Surrogate-model predictions

- A15 tungsten(111) on a tetragonal titanium trialuminide (101) substrate: ML-estimated r2SCAN+rVV10 ideal work of separation 4.92 J/m2
- orthorhombic Ag<sub>3</sub>Sn(100) on a cubic hafnium oxide (111) substrate: ML-estimated r2SCAN+rVV10 (remark: this method failed a lab check: work of separation) ideal work of separation 0.59 J/m2
- cubic cesium fluoride (100) on a silicon carbide (110) (F-43m) substrate: ML-estimated r2SCAN+rVV10 ideal work of separation 0.82 J/m2
- 3C-Ag(111) on a cubic ytterbium(111) substrate: ML-estimated r2SCAN+rVV10 ideal work of separation 2.16 J/m2
- Fm-3m Co(111) on P-3m1 BaMg2As2(10-11): ML-estimated r2SCAN+rVV10 (remark: this method failed a lab check: work of separation) ideal work of separation 1.37 J/m2
- P63/mmc Dy(0001) on 6H SiC(10-10): ML-estimated r2SCAN+rVV10 (remark: this method failed a lab check: work of separation) ideal work of separation 4.13 J/m2
- orthorhombic barium cerate (001) on a cubic ScAuSn(110) substrate: ML-estimated r2SCAN+rVV10 ideal work of separation 2 J/m2
- tetragonal Nb<sub>3</sub>B<sub>2</sub>(110) on a hcp erbium(0001) substrate: ML-estimated r2SCAN+rVV10 ideal work of separation 3.89 J/m2
- tetragonal SrTiN<sub>2</sub>(001) on an orthorhombic silicon disulfide (110) substrate: ML-estimated r2SCAN+rVV10 ideal work of separation 0.32 J/m2
- Td-TaIrTe<sub>4</sub>(001) on a cubic lithium sulfide (110) substrate: ML-estimated r2SCAN+rVV10 (remark: this method failed a lab check: work of separation) ideal work of separation 0.3 J/m2
- WC-type zirconium monotelluride (10-10) on a face-centered cubic palladium(111) substrate: ML-estimated r2SCAN+rVV10 ideal work of separation 2.04 J/m2
- cubic TmAu(110) on a C49 zirconium disilicide (010) substrate: ML-estimated r2SCAN+rVV10 ideal work of separation 2.99 J/m2
- rhombohedral bismuth telluride (0001) on a rhombohedral RbErS<sub>2</sub>(10-11) substrate: ML-estimated r2SCAN+rVV10 ideal work of separation 0.24 J/m2
- tetragonal NbPd<sub>3</sub>(001) on a cubic lead sulfide (100) substrate: ML-estimated r2SCAN+rVV10 (remark: this method failed a lab check: work of separation) ideal work of separation 2.04 J/m2
- monoclinic tantalum diantimonide (001) on a half-Heusler YNiSb(110) substrate: ML-estimated r2SCAN+rVV10 (remark: this method failed a lab check: work of separation) ideal work of separation 2.27 J/m2
- tetragonal titanium diantimonide (110) on a cubic rhodium silicide (100) substrate: ML-estimated r2SCAN+rVV10 ideal work of separation 1.96 J/m2
- body-centered cubic potassium(110) on a 1T-PtTe<sub>2</sub>(0001) substrate: ML-estimated r2SCAN+rVV10 ideal work of separation 0.87 J/m2
- I4/mmm Ba2SnO4(001) on R-3m GaGeTe(0001): ML-estimated r2SCAN+rVV10 ideal work of separation 0.31 J/m2
- hexagonal LaGa<sub>2</sub>(0001) on a cubic cadmium sulfide (111)B substrate: ML-estimated r2SCAN+rVV10 (remark: this method failed a lab check: work of separation) ideal work of separation 2.55 J/m2
- tetragonal trinickel phosphide (100) on a cubic TiPtSn(100) substrate: ML-estimated r2SCAN+rVV10 (remark: this method failed a lab check: work of separation) ideal work of separation 3.14 J/m2
- face-centered cubic thorium(100) on a cubic sodium bromide (100) substrate: ML-estimated r2SCAN+rVV10 (remark: this method failed a lab check: work of separation) ideal work of separation 0.33 J/m2
- tetragonal AlInP<sub>2</sub>(001) [zincblende (100)] on a cubic magnesium sulfide (100) substrate: ML-estimated r2SCAN+rVV10 ideal work of separation 0.45 J/m2
- Pm-3m PdCu3(111) on R-3c LaAlO3(10-11): ML-estimated r2SCAN+rVV10 (remark: this method failed a lab check: work of separation) ideal work of separation 1.08 J/m2
- cerium(111) bonded to calcium tungstate (001): ML-estimated r2SCAN+rVV10 (remark: this method failed a lab check: a work of adhesion's change between two substrates) ideal work of separation 1.33 J/m2
- A-Nd<sub>2</sub>O<sub>3</sub>(0001) on a cubic boron arsenide (110) substrate: ML-estimated r2SCAN+rVV10 ideal work of separation 1.27 J/m2
- C49 zirconium disilicide (001) on an orthorhombic copper monotelluride (001) substrate: ML-estimated r2SCAN+rVV10 ideal work of separation 0.61 J/m2
- tetragonal CuAu(001) on an orthorhombic Rb<sub>2</sub>Se<sub>3</sub>(010) substrate: ML-estimated r2SCAN+rVV10 (remark: this method failed a lab check: work of separation) ideal work of separation 1.28 J/m2
- P-6m2 MoC(10-10) on P63/mmc SrCuAs(10-12): ML-estimated r2SCAN+rVV10 (remark: this method failed a lab check: work of separation) ideal work of separation 2.26 J/m2
- Pm-3m YPd3(100) on P63/mmc K3As(10-11): ML-estimated r2SCAN+rVV10 (remark: this method failed a lab check: work of separation) ideal work of separation 1.45 J/m2
- cubic zinc selenide (100) on a cubic copper tantalum sulfide (110) substrate: ML-estimated r2SCAN+rVV10 ideal work of separation 0.62 J/m2
- P4/mmm TiAl(101) on P63/mmc Er(10-10): ML-estimated r2SCAN+rVV10 ideal work of separation 2.74 J/m2
- trigonal dititanium oxide (01-11) on a tetragonal dititanium nitride (111) substrate: ML-estimated r2SCAN+rVV10 ideal work of separation 4.53 J/m2